{"formula": "CsBiBr4", "sg": "C2/c, monoclinic", "xc": "ML-r²SCAN+rVV10 shifted to the HSE06 gap", "birefringence at long wavelengths": 0.031}
{"formula": "sodium zinc diphosphate", "sg": "P2_1, monoclinic", "xc": "ML-r²SCAN shifted to the HSE06 gap with spin–orbit coupling", "birefringence at long wavelengths": 0.0127}
{"formula": "MgTi(PO4)2", "sg": "P1, triclinic", "xc": "ML-r²SCAN+U shifted to the HSE06 gap", "birefringence at long wavelengths": 0.056}
{"formula": "Na3CeBr6", "sg": "C2, monoclinic", "xc": "ML-r²SCAN+U shifted to the HSE06 gap", "birefringence at long wavelengths": 0.0129}
{"formula": "CeYPaO6", "sg": "Imm2", "xc": "ML-r²SCAN shifted to the HSE06 gap", "birefringence at long wavelengths": 0.0228}
{"formula": "SbB2O3(CO3)", "sg": "P63/mmc", "xc": "ML-r²SCAN shifted to the HSE06 gap", "birefringence at long wavelengths": 0.234}
{"formula": "SrCeN2", "sg": "I4_1/amd, tetragonal", "xc": "ML-r²SCAN shifted to the HSE06 gap", "birefringence at long wavelengths": 0.144}
{"formula": "Cs6RbNaO2F4", "sg": "Immm", "xc": "ML-r²SCAN+rVV10 shifted to the HSE06 gap", "birefringence at long wavelengths": 0.032}
{"formula": "K2Cu(SeO4)2", "sg": "P-1, triclinic", "xc": "ML-r²SCAN shifted to the HSE06 gap", "birefringence at long wavelengths": 0.076}
{"formula": "silver pyrosulfate", "sg": "P-1, triclinic", "xc": "ML-r²SCAN shifted to the HSE06 gap", "birefringence at long wavelengths": 0.0247}
{"formula": "Ni6OF11", "sg": "Pmm2, orthorhombic", "xc": "ML-r²SCAN+U shifted to the HSE06 gap", "birefringence at long wavelengths": 0.100}
{"formula": "CASN", "sg": "P2_1, monoclinic", "xc": "ML-r²SCAN shifted to the HSE06 gap", "birefringence at long wavelengths": 0.034}
{"formula": "LiSnF4", "sg": "C2/c, monoclinic", "xc": "ML-r²SCAN shifted to the HSE06 gap", "birefringence at long wavelengths": 0.040}
{"formula": "GaRhCl6", "sg": "C2", "xc": "ML-r²SCAN+rVV10 shifted to the HSE06 gap", "birefringence at long wavelengths": 0.091}
{"formula": "NaKPuBr6", "sg": "P-31c", "xc": "ML-r²SCAN+rVV10 shifted to the HSE06 gap", "birefringence at long wavelengths": 0.0224}
{"formula": "Na8Np7Sn8RuO48", "sg": "P-31c", "xc": "ML-r²SCAN shifted to the HSE06 gap", "birefringence at long wavelengths": 0.129}
{"formula": "Cd2Al3CrO8", "sg": "R-3m, rhombohedral", "xc": "ML-r²SCAN+U shifted to the HSE06 gap", "birefringence at long wavelengths": 0.035}
{"formula": "Mg2Zn3Ge6PbO18", "sg": "Aea2, orthorhombic", "xc": "ML-r²SCAN+U shifted to the HSE06 gap", "birefringence at long wavelengths": 0.0217}
{"formula": "Cs2LaScSe4", "sg": "Imm2, orthorhombic", "xc": "ML-r²SCAN+rVV10 shifted to the HSE06 gap", "birefringence at long wavelengths": 0.103}
{"formula": "As17H11N3", "sg": "P-1, triclinic", "xc": "ML-r²SCAN+rVV10 shifted to the HSE06 gap", "birefringence at long wavelengths": 0.239}
{"formula": "C8F16CuN8Pt", "sg": "P-1, triclinic", "xc": "ML-r²SCAN+rVV10 shifted to the HSE06 gap", "birefringence at long wavelengths": 0.187}
{"formula": "C23H22BrFe3O3", "sg": "P1, triclinic", "xc": "ML-r²SCAN+rVV10 shifted to the HSE06 gap", "birefringence at long wavelengths": 0.078}
{"formula": "Pu3TeI4Cl3", "sg": "Cm, monoclinic", "xc": "ML-r²SCAN+U+rVV10 shifted to the HSE06 gap", "birefringence at long wavelengths": 0.148}
{"formula": "Mg4Sc8Ga2O19", "sg": "C2/c, monoclinic", "xc": "ML-r²SCAN shifted to the HSE06 gap", "birefringence at long wavelengths": 0.0175}
{"formula": "C2H4N4O3S", "sg": "P21/c", "xc": "ML-r²SCAN+rVV10 shifted to the HSE06 gap", "birefringence at long wavelengths": 0.32}
{"formula": "TmMg2H7", "sg": "P41212", "xc": "ML-r²SCAN shifted to the HSE06 gap", "birefringence at long wavelengths": 0.0208}
{"formula": "MgAs4", "sg": "P2_1/c, monoclinic", "xc": "ML-r²SCAN shifted to the HSE06 gap", "birefringence at long wavelengths": 0.235}
{"formula": "MnIn2Te3Se", "sg": "Cc, monoclinic", "xc": "ML-r²SCAN+rVV10 shifted to the HSE06 gap", "birefringence at long wavelengths": 0.059}
{"formula": "ScIn10Ga3N14", "sg": "P3_1, trigonal", "xc": "ML-r²SCAN shifted to the HSE06 gap", "birefringence at long wavelengths": 0.0121}
{"formula": "SiBi4O12", "sg": "P-1, triclinic", "xc": "ML-r²SCAN+U shifted to the HSE06 gap", "birefringence at long wavelengths": 0.105}
{"formula": "Ba3SnTeS4", "sg": "Cmcm", "xc": "ML-r²SCAN+rVV10 shifted to the HSE06 gap", "birefringence at long wavelengths": 0.054}
{"formula": "FrSr2TcF12", "sg": "Pmn2_1, orthorhombic", "xc": "ML-r²SCAN shifted to the HSE06 gap", "birefringence at long wavelengths": 0.033}